Q: What does ML-HSE06 with spin–orbit coupling give for the In0.625Al0.375As0.5625Sb0.4375/Al0.9375In0.0625Sb interface (substrate: InAs(001)) (remark: this method failed a lab check)?
A: The conduction band offset (second layer relative to the first layer) is 0.67 eV.

Task: estimate the ML-HSE06 with spin–orbit coupling result for GaSb/In0.875Ga0.125As0.3125P0.6875 on InP(110) (remark: this method failed a lab check).
Answer: conduction band offset (second layer relative to the first layer) -0.52 eV

Q: What does ML-HSE06 with spin–orbit coupling give for the Ga0.5625In0.4375As/GaSb0.6875As0.3125 interface (substrate: AlAs0.5Sb0.5(001)) (remark: this method failed a lab check)?
A: The conduction band offset (second layer relative to the first layer) is 0.54 eV.

Task: estimate the ML-HSE06 with spin–orbit coupling result for the In0.875Al0.0625Ga0.0625Sb/Al0.8125In0.1875Sb interface (substrate: InSb(110)) (remark: this method failed a lab check).
Answer: conduction band offset (second layer relative to the first layer) 0.61 eV

Task: estimate the ML-HSE06 with spin–orbit coupling result for In0.5625Al0.4375As0.4375Sb0.5625/CdSe on GaAs0.1875Sb0.8125(001) (remark: this method failed a lab check).
Answer: conduction band offset (second layer relative to the first layer) -0.70 eV

Q: What does ML-HSE06 with spin–orbit coupling give for the AlSb0.8125As0.1875/Al0.25In0.75As interface (substrate: GaAs0.1875Sb0.8125(110)) (remark: this method failed a lab check)?
A: The conduction band offset (second layer relative to the first layer) is -0.91 eV.

Q: What does ML-HSE06 with spin–orbit coupling give for GaP/AlAs on GaAs(001) (remark: this method failed a lab check)?
A: The conduction band offset (second layer relative to the first layer) is 0.06 eV.

Q: What does ML-HSE06 with spin–orbit coupling give for the In0.4375Ga0.5625As0.375Sb0.625/Hg0.1875Zn0.8125Se0.8125Te0.1875 interface (substrate: InP(001)) (remark: this method failed a lab check)?
A: The conduction band offset (second layer relative to the first layer) is -0.05 eV.

Task: estimate the ML-HSE06 with spin–orbit coupling result for the Zn0.625Mg0.375O/Zn0.8125Mg0.1875O interface (substrate: Al0.1875Ga0.8125N(0001)) (remark: this method failed a lab check).
Answer: conduction band offset (second layer relative to the first layer) -0.28 eV

Task: estimate the ML-HSE06 with spin–orbit coupling result for In0.0625Ga0.9375Sb/Zn0.5Cd0.5Se0.25Te0.75 on InP(001) (remark: this method failed a lab check).
Answer: conduction band offset (second layer relative to the first layer) -0.08 eV

Q: What does ML-HSE06 with spin–orbit coupling give for the Ga0.25Al0.75N/Zn0.8125Mg0.1875O interface (substrate: GaN(10−10)) (remark: this method failed a lab check)?
A: The conduction band offset (second layer relative to the first layer) is -0.91 eV.

Q: What does ML-HSE06 with spin–orbit coupling give for the Ge0.3125Si0.6875/Ge0.84375Si0.15625 interface (substrate: Si0.625Ge0.375(001)) (remark: this method failed a lab check)?
A: The conduction band offset (second layer relative to the first layer) is 0.30 eV.